Machine-learning estimates, not calculations

Crystal; Symmetry; System; Theory; Result
4H-silicon carbide; P6_3mc, hexagonal; Ga(Si)–As(C); estimated HSE06; binding energy (positive if they attract) (As_C(+1) + Ga_Si(-1) → As_C–Ga_Si(0)) 0.56 eV
baddeleyite-type hafnia; -; Cu(i)–Te(O); estimated HSE06; binding energy (positive if they attract) (between neutral defects) 0.78 eV
alpha-aluminum oxide; R-3c, rhombohedral; Ti(Al)–Ag(Al); surrogate HSE06; binding energy (positive if they attract) (between neutral defects) 3.59 eV